Estimates, from a fitted model

# ML-estimated formation energy [eV per atom]; ML-estimated room-temperature thermal conductivity [W m⁻¹ K⁻¹]; ML-estimated Young modulus [GPa]
SrH2O2 -2.0 8 48.4
YAg3Sb2 -0.42 7.9 63
Cs10Li3Ge2As6P -0.59 0.52 21.5
PtSe -0.32 11 72
EuPd -0.76 17 56
Mg3O2 -2.3 28 178
Sr(BH4)2 -0.36 3.2 30.8
GeBi8Sn8Te21 -0.28 0.54 47.2
CeGa3 -0.59 16 115
CrPd3 -0.11 27 178
Rb2TiF6 -3.4 1.6 35.7
SiPt3 [I4/mmm] -0.59 7.3 186
Si0.24Ge0.76 -0.04 24 129
CrNi5O8 -1.4 5.1 172
FeCs2SnS4 -1.0 1.1 27.0
TaSe [P6/mmm] -0.62 10 133
Er2Hf -0.07 11 80
Nb3Sn7 -0.20 5.3 127
K4Cr4Pt3O17 -1.6 2.9 55
PrFe5Co2O11 -1.9 4.7 171
GdNF -2.7 3.8 159
InFeGe2O7 -1.9 5.6 154
CdAuBr5 -0.57 0.52 18.2
RbNa6Si6TcO19 -2.7 2.3 66
CsO3 -0.68 0.8 16.8
CsTaF6 -3.4 1.1 17.2
NbTaO5 -2.9 3.0 156
PNS -0.31 13 61
Li5PrMo2O10 -2.5 1.8 95
Ta5S3 -0.79 5.0 188
Na2ZrCl6 -2.1 1.2 20.1